Within ML-r2SCAN+rVV10, Rb₂Sb₄Se₇ (P2₁/c, monoclinic) is found to have a density of 4.99 g/cc.
Ba₂SnO₄(001) contacted by Nb₅Te₄(100) was studied in ML-r2SCAN+rVV10 with HSE06 band edges (remark: this method failed a lab check), where its p-SBH equals 2.58 eV.
Within ML-DFT-r2SCAN, CaCoRhGe₂ (I4̄m2, tetragonal) is found to have a resistivity × MFP, worst axis of 22.9 ×10⁻¹⁶ Ω m².
ordered Ga₁.₅Al₃.₅Pt (R3̄m, rhombohedral) was studied in ML-DFT-r2SCAN, where its imaginary dielectric function ε2 (interband only) at 1.25 eV equals 43.6.